ML-DFT-HSE06 gives CuSb2F12 (copper(II) hexafluoroantimonate) (P-1, #2) a clamped-ion dielectric permittivity ε(∞) of 2.17. ML-DFT-r2SCAN gives IrMn5Pt3RhSb8 (P4/mmm, #123) a bulk modulus K of 98 GPa. ML-DFT-r2SCAN gives YCoIn2 (Cmcm) a bulk resistivity at room temperature of 44.4 μΩ cm. ML-DFT-r2SCAN gives IrRhZr2 (Cmcm, #63) a ħω_p (r²SCAN) of 3.78 eV. ML-r2SCAN+U predicts that the v_O^0 defect in CaLi4Nd2Ni13O19 (Cmc21, #36) (under oxygen-rich conditions) has a defect formation energy of 4.00 eV. ML-r2SCAN+rVV10 with HSE06 band edges gives Ir(001) bonded to GaPO4(01−12) an n-type barrier height of 2.81 eV. ML-DFT-HSE06 gives the Ta_i defect in LaO11SiTa3 (Cm, #8) (remark: further charges may be stable) a trap level E_t − E_v (0/+) of 4.24 eV. ML-r2SCAN+rVV10 with HSE06 band edges predicts that monolayer ZrS3 in contact with Ti2CCl2 (remark: this method failed a lab check) has an n-type barrier height of 0.23 eV. ML-DFT-r2SCAN predicts that amorphous In28As20Sn6Se46 (remark: a learned potential made the glass) has an ε_s of 20.4. ML-DFT-r2SCAN gives Zr3Ti4NbIn3Ag6 (P-6m2) a ΔH_f of -0.09 eV atom⁻¹. ML-r2SCAN+U predicts that B2CrF8In (C2/m, #12) has a ΔH_f of -2.69 eV atom⁻¹. ML-HSE06 with spin–orbit coupling gives ZnS0.0625Te0.9375/Al0.5625Ga0.4375As0.0625Sb0.9375 on CdSe(110) (remark: this method failed a lab check) a conduction band offset of Al0.5625Ga0.4375As0.0625Sb0.9375 with respect to ZnS0.0625Te0.9375 of -0.03 eV. ML-r2SCAN+rVV10 gives As3In4Mg3Sb3 (P3221, #154) an α_V/3 at 300 K of 9.4 ppm/K. ML-DFT-r2SCAN gives Gd2GaGe (Amm2) a bulk modulus K of 76 GPa. ML-r2SCAN+D4 predicts that ordered HgSe0.5S0.5 (Cmmm, #65) has a shear modulus G of 10.8 GPa. ML-DFT-HSE06 gives SrFeAsO (Cmc21) a predicted band gap of 1.33 eV.